Estimates for ideal, clean interfaces

Task: estimate the surrogate r²SCAN+rVV10 result for a film of L21 Co2FeAl(110) on hexagonal Mg(10-11).
Answer: work of separation 2.5 J m-2

Q: What does surrogate r²SCAN+rVV10 give for a film of cubic Cu3Au(100) on perovskite LaRhO3(100) (remark: this method failed a lab check: work of separation)?
A: The work of separation is 2.5 J m-2.